Surrogate-model predictions

I4̄2m V₃S(100) on a Pm3̄m HfRu(110) substrate / ML-estimated r2SCAN+rVV10 / W_sep 3.74 J/m^2
P3̄m1 Ta₂C(011̄1) on a C2/m NbTe₂(101̄) substrate / ML-estimated r2SCAN+rVV10 / W_sep 1.55 J/m^2
P6/mmm ThNi₂(101̄1) on a Cmcm YGe(001) substrate / ML-estimated r2SCAN+rVV10 / W_sep 2.34 J/m^2
P6₃/mmc Pt₂B(0001) on a P1̄ Mg₂V₂O₇(010) substrate / ML-estimated r2SCAN+rVV10 (remark: this method failed a lab check: work of separation) / W_sep 0.91 J/m^2